| Formula | Space group | Method | Result |
|---|---|---|---|
| PbGaCaO4Cl | No. 15 | ML-r2SCAN | largest phonon frequency in the Brillouin zone 741 1/cm |
| RhIn10Sb5 | No. 97 | ML-r2SCAN | figure of merit ρλ along the optimal transport axis 28 ×10⁻¹⁶ Ω m² |